1. Y5Np5P8Se2 in I4/mmm, (001) surface: ML-r²SCAN+rVV10 surface energy 0.75 J/m²
2. Rb3Y(BO3)2 in Pnnm, at 300 K: ML-r2SCAN isotopically pure lattice thermal conductivity 1.09 W/(m K)
3. ThLaGe in P4/nmm, (001) surface: ML-RPBE adsorption energy of O by RPBE -2.27 eV
4. tetragonal Pt<sub>7</sub>Y<sub>5</sub>Se<sub>2</sub> in I4/mmm, #139, (111) slab: ML-RPBE adsorption energy of O by RPBE -0.60 eV